Calculated results with some random noise added

- 4H-SiC (P63mc), N on C's site next to Sc on Si's site: approximate DFT-HSE06 binding energy Eb (neutral defects, isolated defects minus complex) 4.2 eV
- monoclinic HfO2, Nb–Sn complex (Nb_Hf–Sn_Hf): approximate DFT-HSE06 binding energy Eb (Nb_Hf[0] + Sn_Hf[0] ⇌ (Nb_Hf-Sn_Hf)[0], isolated defects minus complex) 0.22 eV
- cuprite (Cu2O), Mg–vacancy complex (Mg_Cu–V_O): approximate DFT-HSE06 (remark: Mg_Cu–v_O(0) has rearranged away from the named sites) binding energy Eb (neutral defects, isolated defects minus complex) 0.32 eV
- corundum (Al2O3), F–F complex (F_O–F_O): approximate DFT-HSE06 binding energy Eb (F_O[+] + F_O[+] ⇌ (F_O-F_O)[2+], isolated defects minus complex) -0.22 eV
- GaN, Fe–Li complex (Fe_Ga–Li_i): approximate DFT-HSE06 binding energy Eb (neutral defects, isolated defects minus complex) 1.15 eV
- GaAs, B–Si complex (B_Ga–Si_Ga): approximate DFT-HSE06 binding energy Eb (Fermi level in the middle of the gap, isolated defects minus complex) -0.02 eV
- CaF2 (Fm-3m), O on F's site next to interstitial F: approximate DFT-HSE06 binding energy Eb (O_F[0] + F_i[−] ⇌ (O_F-F_i)[−], isolated defects minus complex) 0.19 eV
- rhombohedral LaAlO3 (R-3c), F on O's site next to Mg on Al's site: approximate DFT-HSE06 binding energy Eb (F_O[+] + Mg_Al[0] ⇌ (F_O-Mg_Al)[+], isolated defects minus complex) 0.51 eV
- diamond-cubic Ge (Fd-3m), Si on Ge's site next to a vacancy of Ge: approximate DFT-HSE06 binding energy Eb (Si_Ge[0] + V_Ge[−] ⇌ (Si_Ge-V_Ge)[−], isolated defects minus complex) -0.86 eV
- InGaZnO4 (P2/m), Li–vacancy complex (Li_Zn–V_Ga), compositionally ordered alloy: approximate DFT-HSE06 (remark: the host may rearrange around Li_Zn–v_Ga(+2); Li_Zn–v_Ga can rearrange into a lower defect; the host may rearrange around v_Ga(0); v_Ga can rearrange into a lower defect) binding energy Eb (Fermi level at the valence band maximum, isolated defects minus complex) 2.36 eV
- diamond cubic Si (Fd-3m), Pd on Si's site next to interstitial H: approximate DFT-HSE06 binding energy Eb (Pd_Si[0] + H_i[−] ⇌ (Pd_Si-H_i)[−], isolated defects minus complex) 1.68 eV
- diamond (C), N–S complex (N_C–S_C): approximate DFT-HSE06 binding energy Eb (N_C[+] + S_C[+] ⇌ (N_C-S_C)[2+], isolated defects minus complex) -0.12 eV
- ordered Hf0.5Zr0.5O2 (Pc), La–Mg complex (La_Hf–Mg_Hf), compositionally ordered alloy: approximate DFT-HSE06 (remark: the host may rearrange around Mg_Hf(+1); a lower state of Mg_Hf(+1) may be missing) binding energy Eb (La_Hf[−] + Mg_Hf[+] ⇌ (La_Hf-Mg_Hf)[0], isolated defects minus complex) 1.34 eV
- ZnO, N–S complex (N_O–S_O): approximate DFT-HSE06 (remark: N_O–S_O can rearrange into a lower defect) binding energy Eb (N_O[2+] + S_O[0] ⇌ (N_O-S_O)[2+], isolated defects minus complex) 0.97 eV
- AlN, Y–vacancy complex (Y_Al–V_N): approximate DFT-HSE06 binding energy Eb (Y_Al[0] + V_N[+] ⇌ (Y_Al-V_N)[+], isolated defects minus complex) 0.99 eV
- cubic Sc2O3 (Ia-3), Al–F complex (Al_Sc–F_O): approximate DFT-HSE06 binding energy Eb (Al_Sc[0] + F_O[−] ⇌ (Al_Sc-F_O)[−], isolated defects minus complex) 0 eV